Estimates for ideal, clean interfaces

We ran estimated r2SCAN+rVV10 on TaRu(110) (P4/mmm) on As(0001) (R3̄m) and found that its work of separation is 2.29 J/m². We ran estimated r2SCAN+rVV10 on Nb₄AlC₃(0001) (P6₃/mmc) on Sr₃BiN(110) (Pm3̄m) (remark: this method failed a lab check: work of separation) and found that its work of separation is 1.12 J/m².